Rb$_3$Pa$_5$O$_{14}$ (P31m) was studied in ML-r2SCAN (remark: without LO-TO splitting), where its ω$_{max}$(Γ) equals 745 1/cm. Within ML-r2SCAN, amorphous Sb63Mg29Sc8 oxynitride with 40% N (remark: a learned potential made the glass) is found to have a formation energy of -1.46 eV atom⁻¹. ordered K$_{0.8}$Na$_{0.2}$TaO$_3$ (Pmm2) was studied in ML-r2SCAN, where its B$_0$ equals 176 GPa. A dilute Ga solute in Sb (R-3m) was studied in ML-r2SCAN+rVV10, where its solution energy E$_{sol}$ (elemental solute reference) equals 0.24 eV. Within an ML model of the study of a defect (r2SCAN, against HSE06's band edges), Hg on Cd's site in Cd2SnGeF4 (I-4) (remark: further charges may be stable) is found to have a ΔH$_f$ of the defect at E$_F$ = E$_{VBM}$ + E$_g$/2 in its most favorable growth limit of 0.44 eV. Sr$_2$ZnMn$_{16}$ (R3m) was studied in ML-r2SCAN, where its plasma energy ħω_p equals 1.33 eV. a film of hexagonal C(0001) on orthorhombic Sc$_2$S$_3$(001) was studied in ML-r2SCAN+rVV10 (remark: this method failed a lab check), where its work of interfacial separation equals 0.31 J m-2. Within ML-HSE06 + spin-orbit coupling, the InGaAs (68.75% In)/AlAsSb (43.75% Sb) heterojunction, (001) orientation, at the in-plane lattice constant of GaSb (remark: this method failed a lab check) is found to have a conduction-band edge of AlAs$_{0.5625}$Sb$_{0.4375}$ above that of In$_{0.6875}$Ga$_{0.3125}$As of 1.01 eV. the InAs/Al$_{0.875}$Ga$_{0.125}$P$_{0.875}$Sb$_{0.125}$ heterojunction, (110) orientation, at the in-plane lattice constant of InP$_{0.9375}$Sb$_{0.0625}$ was studied in ML-HSE06 + spin-orbit coupling (remark: this method failed a lab check), where its valence-band edge of InAs above that of Al$_{0.875}$Ga$_{0.125}$P$_{0.875}$Sb$_{0.125}$ equals 0.40 eV. Within ML-r2SCAN+rVV10, a film of orthorhombic Rb$_2$S$_3$(010) on cubic CdSe(110) (remark: this method failed a lab check) is found to have a work of interfacial separation of 0.50 J m-2. YbMgGe (Pnma) was studied in ML-r2SCAN, where its predicted band gap equals 0.00 eV. P-3m1 La2O2S(0001) on I-42d SiO2(001) was studied in ML-r2SCAN+rVV10 with HSE06 band edges, where its valence-band edge of La$_2$O$_2$S above that of SiO$_2$ equals 2.67 eV. Within ML-r2SCAN, the Ra$_2$Ga$_2$SiO$_7$ (100) surface (P2$_1$) (from the bulk band edges) is found to have an ionization potential of 3.74 eV. Within ML-r2SCAN, a dilute Y solute in Pt (Fm-3m) is found to have a solution energy E$_{sol}$ (elemental solute reference) of -3.85 eV. Within ML-r2SCAN+rVV10, MnNb$_2$O$_6$ (C2/m) (remark: without LO-TO splitting) is found to have an ω$_{max}$(Γ) of 837 1/cm. Within ML-r2SCAN+rVV10, a Ta(110) coating on Al-ended AlB$_2$(0001) (remark: this method failed a lab check) is found to have a work of separation (WoS) of 4.59 J m-2.